Within ML-r2SCAN+rVV10, Pd(001) on a MgF2(101) (rutile type) substrate (remark: this method failed a lab check) is found to have an ideal work of separation of 0.63 J m-2.
Within ML-r2SCAN+rVV10, Cu(001) on a BaO(110) (rock salt type) substrate (remark: this method failed a lab check) is found to have an ideal work of separation of 1.14 J m-2.
Cu(111) on a LaInO3(010) (orthorhombic perovskite type) substrate was studied in ML-r2SCAN+rVV10 (remark: this method failed a lab check), where its ideal work of separation equals 2.00 J m-2.
Pt(111) on a Ta-terminated Ta2B(001) (CuAl2 type) substrate was studied in ML-r2SCAN+rVV10 (remark: this method failed a lab check), where its ideal work of separation equals 6.03 J m-2.